Al0.1875Ga0.8125As/Al0.125Ga0.875As heterojunction, pseudomorphic on GaAs(001) | ML-HSE06 + spin-orbit coupling (remark: this method failed a lab check) | barrier height for holes going from Al0.1875Ga0.8125As to Al0.125Ga0.875As -0.04 eV
amorphous Ti44As35Sr21 oxide | ML-r2SCAN+rVV10 (remark: a learned potential made the glass) | formation energy relative to the pure elements -2.70 eV atom⁻¹
Cs3Sr2Ta3O10 (space group #139) | ML-r2SCAN+rVV10 | bulk modulus B_0 83 GPa
SrSbW3NO11 (space group #4) | ML-r2SCAN meta-GGA | hole effective mass m_p* 6.0 m_e
half-Heusler YNiSb, H interstitial (H_i), in the growth regime where the defect forms most readily | ML-r2SCAN with HSE06 band edges (remark: further charges may be stable) | formation energy with the Fermi level at midgap 1.38 eV
Ag3Te18Ir2Pd17 (space group #139) | ML-r2SCAN meta-GGA | room-temperature resistivity 72 uOhm cm
In2Ga3P3S3 (space group #25), Ga antisite on the P site (GaP) | ML-DD-RSH-CAM (remark: further charges may be stable) | acceptor ionization energy (0/−) 1.15 eV
W3Se2S4 (space group #187) | ML-HSE06 hybrid DFT | high-frequency dielectric constant ε_∞ 10.3
Sc12C5O7 (space group #150) | ML-r2SCAN meta-GGA | bulk modulus B_0 169 GPa
NbZnCo2B3 (space group #164) | ML-GGA-PBEsol | room-temperature resistivity 26.4 uOhm cm
SrTiO3(110)/BaSnO3(110) junction | ML-r2SCAN+rVV10 (remark: this method failed a lab check) | ideal work of separation 3.02 J/m2
MgZn7O8 (space group #8), magnesium–zinc anti-site defect pair, charge: 0 | ML-r2SCAN meta-GGA | formation energy of a close antisite pair -0.07 eV